Estimates for ideal, clean interfaces

NiSb (10-10) deposited on PtCoO₂ (0001) / ML-predicted r2SCAN+rVV10 / interface separation energy: 3.51 J/m2
LaMg₃ (111) deposited on NbP (101) / ML-predicted r2SCAN+rVV10 / interface separation energy: 3.01 J/m2
Y₄C₅ (100) deposited on Co₂MnSi (110) / ML-predicted r2SCAN+rVV10 / interface separation energy: 2.02 J/m2
R-3m Ba3As2O8(0001) on Pmc21 ScAlN2(100) [wurtzite (11-20)] / ML-predicted r2SCAN+rVV10 / interface separation energy: 0.93 J/m2
P213 CoSi(111) on Cmcm Y3Ge4(001) / ML-predicted r2SCAN+rVV10 / interface separation energy: 2.87 J/m2
HoMg (100) deposited on VB₂ (10-12) / ML-predicted r2SCAN+rVV10 / interface separation energy: 3.76 J/m2
Sr₂Nb₂O₇ (010) deposited on AgGaS₂ (101) / ML-predicted r2SCAN+rVV10 / interface separation energy: 0.39 J/m2
Sr₂Nb₅O₉ (001) deposited on Cr (110) / ML-predicted r2SCAN+rVV10 / interface separation energy: 2.1 J/m2
P63/mmc PdTe(10-10) on Pnma SrZrO3(001) / ML-predicted r2SCAN+rVV10 (remark: this method failed a lab check: work of separation) / interface separation energy: 0.66 J/m2
Pm-3m Ni3Si(111) on P63/mmc Sr(10-10) / ML-predicted r2SCAN+rVV10 / interface separation energy: 2.28 J/m2
Im-3m Ta(110) on Cmcm YGe(001) / ML-predicted r2SCAN+rVV10 / interface separation energy: 2.89 J/m2
WC (11-20) deposited on Al (111) / ML-predicted r2SCAN+rVV10 / interface separation energy: 4.03 J/m2
LiC (011) deposited on BaGeF₆ (10-10) / ML-predicted r2SCAN+rVV10 / interface separation energy: 0.36 J/m2
Pmmn CuTe(001) on I4/mmm Ba2SnO4(001) / ML-predicted r2SCAN+rVV10 (remark: this method failed a lab check: work of separation) / interface separation energy: 0.36 J/m2
Cmcm Sr3Sn2O7(100) on I-42m Cu2ZnSiTe4(001) / ML-predicted r2SCAN+rVV10 / interface separation energy: 0.82 J/m2
LaZn (111) deposited on Ca₂AsI (0001) / ML-predicted r2SCAN+rVV10 (remark: this method failed a lab check: work of separation) / interface separation energy: 0.63 J/m2
GaP (100) deposited on ZnSe (100) / ML-predicted r2SCAN+rVV10 / interface separation energy: 2.09 J/m2
LaPd₃ (100) deposited on MnBi (10-10) / ML-predicted r2SCAN+rVV10 / interface separation energy: 2.4 J/m2
Pt₂Te₃ (0001) deposited on Mg (0001) / ML-predicted r2SCAN+rVV10 / interface separation energy: 0.79 J/m2
Pm-3m ScAl3(100) on Cmcm YSi(111) / ML-predicted r2SCAN+rVV10 / interface separation energy: 2.06 J/m2
TiTc (111) deposited on NbSb₂ (10-1) / ML-predicted r2SCAN+rVV10 / interface separation energy: 3.51 J/m2
LiPb (10-11) deposited on Y₄C₅ (110) / ML-predicted r2SCAN+rVV10 / interface separation energy: 1.33 J/m2
CoSi₂ (110) deposited on ZrB₁₂ (110) / ML-predicted r2SCAN+rVV10 / interface separation energy: 3.94 J/m2
CdCN₂ (01-12) deposited on K₃AuO (110) / ML-predicted r2SCAN+rVV10 / interface separation energy: 0.43 J/m2